Approximate values from a learned model for known or invented materials (not simulated directly).

When PuMn$_{2}$Si$_{2}$Ge$_{2}$PbO$_{12}$ [R$\bar{3}$] is calculated with ML-r2SCAN+U, the longitudinal wave velocity is 5.46 km s⁻¹.
We ran ML-r2SCAN on Ba$_{2}$CuNi$_{2}$ [C2/m] and found that its longitudinal wave velocity is 2.86 km s⁻¹.
When Y$_{3}$PtIn$_{5}$ [P$\bar{6}$2m] is calculated with ML-r2SCAN, the longitudinal wave velocity is 4.25 km s⁻¹.
We ran ML-r2SCAN on Y6RuGe2 [P-62m] and found that its longitudinal wave velocity is 4.48 km s⁻¹.
We ran ML-r2SCAN on SmCoSb$_{2}$ [P4/nmm] and found that its longitudinal wave velocity is 4.03 km s⁻¹.
When MnFeRhGe [Pmn2$_{1}$] is calculated with ML-r2SCAN, the longitudinal wave velocity is 5.19 km s⁻¹.
We ran ML-r2SCAN on HgPtF6 (mercury platinum fluoride) [#41] and found that its longitudinal wave velocity is 2.91 km s⁻¹.
We ran ML-r2SCAN+rVV10 on SrCuSnTe3 [P-1] and found that its longitudinal wave velocity is 3.02 km s⁻¹.
We ran ML-r2SCAN+rVV10 on BaTi$_{3}$Bi$_{4}$ [Fmmm] and found that its longitudinal wave velocity is 3.32 km s⁻¹.
We ran ML-r2SCAN on AgGaSeO [I2$_{1}$2$_{1}$2$_{1}$] and found that its longitudinal wave velocity is 3.98 km s⁻¹.
We ran ML-r2SCAN on Cr$_{3}$Mn$_{2}$Si$_{3}$ [Cmcm] and found that its longitudinal wave velocity is 6.62 km s⁻¹.
We ran ML-r2SCAN on Zr$_{4}$In$_{5}$Co$_{4}$Ni$_{2}$ [Cmcm] and found that its longitudinal wave velocity is 4.88 km s⁻¹.
When ZnAl2GeN4 [Pna21] is calculated with ML-r2SCAN, the longitudinal wave velocity is 8.67 km s⁻¹.
When La3SbN [P4/mbm] is calculated with ML-r2SCAN+rVV10, the longitudinal wave velocity is 4.20 km s⁻¹.
When Hf9Be3Ni4B17 [P-43m] is calculated with ML-r2SCAN, the longitudinal wave velocity is 6.78 km s⁻¹.
When TiLaGa [P4/nmm] is calculated with ML-r2SCAN, the longitudinal wave velocity is 4.02 km s⁻¹.
We ran ML-r2SCAN on Si10Ni3Ru5 [P-1] and found that its longitudinal wave velocity is 7.10 km s⁻¹.
When Y5MgMnSi3 [P312] is calculated with ML-r2SCAN, the longitudinal wave velocity is 5.32 km s⁻¹.
When Cd$_{3}$BeS$_{4}$ [P$\bar{4}$3m] is calculated with ML-r2SCAN, the longitudinal wave velocity is 4.76 km s⁻¹.
We ran ML-r2SCAN+rVV10 on Sr4HfAs2O3 [Pn-3] and found that its longitudinal wave velocity is 4.68 km s⁻¹.
We ran ML-r2SCAN on PdFeAg$_{2}$ [P6$_{3}$/mmc] and found that its longitudinal wave velocity is 4.20 km s⁻¹.
When Hf$_{6}$IrAs$_{2}$ [P$\bar{6}$2m] is calculated with ML-r2SCAN, the longitudinal wave velocity is 4.35 km s⁻¹.
We ran ML-r2SCAN+rVV10 on YLiBi [P6$_{3}$/mmc] and found that its longitudinal wave velocity is 3.79 km s⁻¹.
When Tl2PbBi [P4mm] is calculated with ML-r2SCAN, the longitudinal wave velocity is 2.07 km s⁻¹.